# Machine-learning estimates for possibly hypothetical materials

Calculations on lithium aluminum antimonide (Li3AlSb2) [Cmce, #64] with ML-r2SCAN+rVV10 shifted to the HSE06 gap yield an efficiency of an ideal solar cell 0.5 μm thick by direct absorption of 15.1 %.

Calculations on magnesium zinc chloride (MgZn2Cl6) [P-31m, #162] with ML-r2SCAN+rVV10 shifted to the HSE06 gap yield an efficiency of an ideal solar cell 0.5 μm thick by direct absorption of 0.0 %.

With ML-r2SCAN+rVV10 shifted to the HSE06 gap, we obtain for C10H8Cl2HgN2Se2 [C2/c, #15] an efficiency of an ideal solar cell 0.5 μm thick by direct absorption of 0.3 %.

With ML-r2SCAN shifted to the HSE06 gap, we obtain for barium magnesium plutonium oxide (Ba2MgPuO6) [Fm-3m, #225] an efficiency of an ideal solar cell 0.5 μm thick by direct absorption of 3.4 %.

With ML-r2SCAN shifted to the HSE06 gap, we obtain for LaCeThMnH4Se4 [R3, #146] an efficiency of an ideal solar cell 0.5 μm thick by direct absorption of 5.3 %.

Calculations on Ba4La2CrRuO12 [P-6, #174] with ML-r2SCAN shifted to the HSE06 gap yield an efficiency of an ideal solar cell 0.5 μm thick by direct absorption of 16.5 %.

With ML-r2SCAN+rVV10 shifted to the HSE06 gap, we obtain for Sr4SbPO [I4mm] an efficiency of an ideal solar cell 0.5 μm thick by direct absorption of 23.9 %.

With ML-r2SCAN+rVV10 shifted to the HSE06 gap, we obtain for thallium silver scandium chloride (Tl2AgScCl6) [R-3, #148] an efficiency of an ideal solar cell 0.5 μm thick by direct absorption of 0.0 %.

Calculations on Rb2MgAt4 [I4/mmm] with ML-r2SCAN+rVV10 shifted to the HSE06 gap yield an efficiency of an ideal solar cell 0.5 μm thick by direct absorption of 4.3 %.

Calculations on GeRuO4 [P21/c, #14] with ML-r2SCAN+U shifted to the HSE06 gap yield an efficiency of an ideal solar cell 0.5 μm thick by direct absorption of 19.0 %.

With ML-r2SCAN+rVV10 shifted to the HSE06 gap, we obtain for K2CeUTe2S2 [P-1, #2] an efficiency of an ideal solar cell 0.5 μm thick by direct absorption of 29.6 %.

With ML-r2SCAN shifted to the HSE06 gap, we obtain for aluminum tin sulfide (Al2SnS4) [C2/m, #12] an efficiency of an ideal solar cell 0.5 μm thick by direct absorption of 13.9 %.

Calculations on Y3Bi5O12 [I-43m] with ML-r2SCAN shifted to the HSE06 gap yield an efficiency of an ideal solar cell 0.5 μm thick by direct absorption of 0.1 %.

Calculations on Cd2TiSn2O8 [C2/m] with ML-r2SCAN shifted to the HSE06 gap yield an efficiency of an ideal solar cell 0.5 μm thick by direct absorption of 0.3 %.

With ML-r2SCAN+rVV10 shifted to the HSE06 gap, we obtain for Hg(ClO3)(OH) [Pbcm, #57] an efficiency of an ideal solar cell 0.5 μm thick by direct absorption of 0.0 %.

Calculations on Cs2Ac2Ti3O10 [I4/mmm] with ML-r2SCAN shifted to the HSE06 gap yield an efficiency of an ideal solar cell 0.5 μm thick by direct absorption of 0.1 %.

Calculations on Ba2TiGeN4 [Pmn21, #31] with ML-r2SCAN shifted to the HSE06 gap yield an efficiency of an ideal solar cell 0.5 μm thick by direct absorption of 3.4 %.

With ML-r2SCAN shifted to the HSE06 gap, we obtain for BeAs2N4 [P-42m, #111] an efficiency of an ideal solar cell 0.5 μm thick by direct absorption of 1.4 %.

Calculations on SrLaMnTaO6 [Pc, #7] with ML-r2SCAN+U shifted to the HSE06 gap yield an efficiency of an ideal solar cell 0.5 μm thick by direct absorption of 0.1 %.

With ML-r2SCAN+rVV10 shifted to the HSE06 gap, we obtain for Ta3SeI7 [P63mc, #186] an efficiency of an ideal solar cell 0.5 μm thick by direct absorption of 31.2 %.

With ML-r2SCAN shifted to the HSE06 gap, we obtain for RaC2O4 [P-1, #2] an efficiency of an ideal solar cell 0.5 μm thick by direct absorption of 0.1 %.

Calculations on bismuth plutonium oxide (BiPuO5) [C2/c, #15] with ML-r2SCAN shifted to the HSE06 gap yield an efficiency of an ideal solar cell 0.5 μm thick by direct absorption of 13.1 %.

Calculations on manganese indium tin fluoride (Mn10In6SnF30) [P1, #1] with ML-r2SCAN+U+rVV10 shifted to the HSE06 gap yield an efficiency of an ideal solar cell 0.5 μm thick by direct absorption of 2.1 %.

With ML-r2SCAN+rVV10 shifted to the HSE06 gap, we obtain for C7H14N4O3 [P-1, #2] an efficiency of an ideal solar cell 0.5 μm thick by direct absorption of 0.0 %.

With ML-r2SCAN+U+rVV10 shifted to the HSE06 gap, we obtain for sodium manganese vanadium chloride (NaMnVCl6) [P-31c, #163] an efficiency of an ideal solar cell 0.5 μm thick by direct absorption of 6.9 %.

With ML-r2SCAN shifted to the HSE06 gap, we obtain for lanthanum bismuth sulfide (LaBiS3) [P21/m, #11] an efficiency of an ideal solar cell 0.5 μm thick by direct absorption of 16.7 %.

Calculations on thallium magnesium cadmium fluoride (Tl3MgCd2F9) [P-3m1, #164] with ML-r2SCAN shifted to the HSE06 gap yield an efficiency of an ideal solar cell 0.5 μm thick by direct absorption of 0.0 %.

Calculations on rubidium lithium platinum chloride (RbLiPtCl6) [P-31c, #163] with ML-r2SCAN+rVV10 shifted to the HSE06 gap yield an efficiency of an ideal solar cell 0.5 μm thick by direct absorption of 0.7 %.

Calculations on Cd4SiS6 [Cc, #9] with ML-r2SCAN shifted to the HSE06 gap yield an efficiency of an ideal solar cell 0.5 μm thick by direct absorption of 6.3 %.

Calculations on cesium technetium oxide (CsTcO3) [P-1, #2] with ML-r2SCAN shifted to the HSE06 gap yield an efficiency of an ideal solar cell 0.5 μm thick by direct absorption of 9.4 %.

Calculations on Li9PaBi4B2Mo2O18 [P-1, #2] with ML-r2SCAN shifted to the HSE06 gap yield an efficiency of an ideal solar cell 0.5 μm thick by direct absorption of 19.1 %.

Calculations on Mn2OCl2 [P42/nmc, #137] with ML-r2SCAN shifted to the HSE06 gap yield an efficiency of an ideal solar cell 0.5 μm thick by direct absorption of 0.0 %.